These calculated values have been blurred a little, so none is exact.

Within the approximate DFT-HSE06 approximation, the binding energy (positive means attraction) for neutral defects for Cd on In's site next to Sn on In's site in zinc-blende InP (F-43m) takes the value about 1.92 eV.
We consider the AgInO2(01-12) [R-3m]/C(111) [Fd-3m] heterojunction, for which the approximate r2SCAN+rVV10 with HSE06 band edges conduction band step from the substrate to the film is about -4.0 eV.
What does approximate r2SCAN+rVV10 give for the unrelaxed interfacial cleavage energy of the 1L-SnO/Pt(111) interface? about 2.54 J m⁻².
Approximate r2SCAN (Ansatz, on VASP's structure) puts the electron barrier height shift for the Ga impurity occupying Si site 3 in layer 2 of an amorphous Ti0.50(Si,Ge)0.50 contact to Si0.5Ge0.5 (2 Ge and 2 Si neighbors, wide sample 6) at 0.12 eV.
For diffusion of Al-site Mg via Al vacancies in monoclinic aluminium oxide (Al2O3) (#12, θ-phase, q = -4), the migration barrier Em in the [0 1 0] direction expected from approximate DFT-r2SCAN is about 2.87 eV.
For the SnO(001) [P4/nmm]/CdO(100) [Fm-3m] heterojunction, the approximate r2SCAN+rVV10 with HSE06 band edges valence band step from the substrate to the film is about 0.5 eV.
